Values estimated by a neural network for materials that may not exist

| Compound | Space group | Case | Method | Surface energy σ [J/m2] |
|---|---|---|---|---|
| Ga32Sb16P15N | I-4, no. 82 | (211)-oriented surface | ML-r2SCAN meta-GGA | 0.73 |